Calculated results with some random noise added

Crystal	Space group	System	Method	Remark	Result
monoclinic HfO2	P2_1/c	W_{Hf}–Sr_{Hf} center	approximate hybrid DFT (HSE06)	-	binding energy Eb (positive means attraction) for Sr_{Hf}²⁻ + W_{Hf}⁺ → (Sr_{Hf}–W_{Hf})⁻ 0.86 eV
m-ZrO2	-	N_{O}–Al_{Zr} center	approximate hybrid DFT (HSE06)	Al_Zr–N_O(+6) has rearranged away from the named sites; Al_Zr–N_O(+6) may not be converged; the host may rearrange around Al_Zr(+1)	binding energy Eb (positive means attraction) for Fermi level at the host's own trapped hole's level 3.19 eV
Hf1 O4 Zr1	Pc	H_{i}–La_{Zr} center, ordered arrangement of the alloy atoms	approximate hybrid DFT (HSE06)	the host may rearrange around La_Zr–H_i(+2)	double donor level (2+/+) above Ev 0.58 eV
Ga1 N1	-	interstitial Sb diffusion, q = -1	approximate DFT (r2SCAN)	In r2SCAN a form with the displaced host atom further from the guest, or the host further rearranged, lies up to 0.3 eV below the lowest compact form	migration energy in the (0 0 1) plane 2.56 eV
alpha-Al2O3	R-3c	F on O's site next to Y on Al's site	approximate hybrid DFT (HSE06)	-	binding energy Eb (positive means attraction) for neutral pair from neutral constituents 0.74 eV
4H-SiC	P6_3mc	Sc_{Si}–Be_{Si} center	approximate hybrid DFT (HSE06)	Be_Si–Sc_Si can rearrange into a lower defect	binding energy Eb (positive means attraction) for neutral pair from neutral constituents 0.79 eV